Estimates, from a fitted model

For each compound: ML-estimated unit-cell parameter c [nm]; ML-estimated highest phonon frequency [cm⁻¹]; ML-estimated bulk modulus [GPa]; ML-estimated Debye temperature [K]
KCaRu₄O₄ [P4/mmm] = 0.91, 611, 116, 344
H₇NaRuSr₂ [P6₃/mmc] = 0.85, 1516, 41.4, 379
Nb₂P₀.₁As₀.₉C [P6₃/mmc] = 1.20, 624, 220, 528
YbFe₁₀Re₂ [I4/mmm] = 0.492, 342, 171, 355
KHg₂Cl₅ [I4/mcm] = 1.29, 327, 16.3, 130
DyCuGe [P-62m] = 0.52, 220, 95, 344
Ce1.98Gd0.02B2Ir5 [R-3m] = 1.06, 555, 211, 231
MgFeGe [P4/nmm] = 0.58, 309, 85, 363
La2FGa12 [P4/nbm] = 0.97, 288, 72, 290
Yb₂Pt₁.₈Ir₀.₂Pb [P4₂/mnm] = 0.55, 185, 104, 176
Fe1.5Sb3Ru0.5 [P-4c2] = 0.72, 276, 101, 298
LiMn₂H₇Ru [P6₃/mmc] = 0.68, 1766, 53, 451
CsFe₂Se₂ [I4/mmm] = 1.54, 271, 30.1, 188
EuInGe [P63/mmc] = 0.87, 193, 41.5, 209
CsAs₃F₁₀ [P6₃] = 0.74, 676, 12.5, 180
Li₃SrZrN₃ [R-3] = 0.96, 698, 86, 505
LiCuIn₀.₉₄Gd₀.₀₆I₆ [P321] = 1.09, 286, 14.2, 122
PrFeGe₃ [P6₃/mmc] = 0.91, 289, 94, 300
In3Se6WCl3 [P63/m] = 0.96, 353, 21.9, 155
Sr₂Co₀.₁₅Ta₀.₈₅O₄ [I4/mmm] = 1.52, 786, 121, 399
Pr₂SO₆ [I-4c2] = 0.89, 1098, 109, 388
Yb2Ge2Au3 [R-3m] = 1.33, 205, 94, 174
Eu₀.₀₈La₀.₉₂ [P6₃/mmc] = 1.04, 127, 26.0, 140
MgGeSb₂ [I-42d] = 1.21, 279, 48.9, 233
Si₂Ag [P6/mmm] = 0.61, 404, 95, 327
HgBa₂CaCu₁.₉₆Mn₀.₀₄O₆.₂₂ [P4/mmm] = 1.46, 633, 88, 320
Ti₂LuAl₂ [I4/mmm] = 0.90, 329, 91, 375
ZnIn₂SnP₄ [I-42m] = 1.12, 346, 68, 327
BaMn1.7Fe0.3As2 [I4/mmm] = 1.36, 252, 49.0, 256
Cd₀.₉₇Ni₀.₀₃S [P6₃mc] = 0.75, 302, 61, 214
Cu₂CdGeS₀.₁₄Se₃.₈₆ [I-42m] = 1.11, 306, 65, 235
Rb₂NiS₂ [P-3m1] = 0.97, 425, 23.0, 187